Approximate values from a learned model for real and hypothetical materials:

Calculations on orthorhombic Ca4Pd3Ga intermetallic in Pmm2, #25 with ML-DFT-r2SCAN yield an elastic stiffness constant C12 of 37 GPa.
With ML-r2SCAN+rVV10, we obtain for HgBaSe2 in Cmcm an elastic stiffness constant C12 of 25 GPa.
With ML-DFT-r2SCAN, we obtain for CaPdIn3 in Cmmm an elastic stiffness constant C12 of 39 GPa.
Calculations on trigonal YSc5Cd6InH4 in P3m1, #156 with ML-DFT-r2SCAN yield an elastic stiffness constant C12 of 49 GPa.
Calculations on tetragonal bismuth silicide Bi8Si in I4/mmm, #139 with ML-DFT-r2SCAN yield an elastic stiffness constant C12 of 34 GPa.
With ML-DFT-r2SCAN, we obtain for rhombohedral titanium gallium tin nitride Ti4GaSnN2 in R-3m, #166 an elastic stiffness constant C12 of 88 GPa.
Calculations on orthorhombic Zr6NbIn5 intermetallic in Cmmm, #65 with ML-DFT-r2SCAN yield an elastic stiffness constant C12 of 47 GPa.
With ML-DFT-r2SCAN, we obtain for monoclinic As4Ir10OsWN4 in Pm, #6 an elastic stiffness constant C12 of 184 GPa.